At the ML-r2SCAN meta-GGA level, LaSb3O9 in Cc shows a K/G of 1.88.
According to ML-r²SCAN+rVV10, I-42m Ag2ZnSnS4(001) on I-42m Cu2CdSiTe4(001) has an interface dipole potential of 0.09 eV.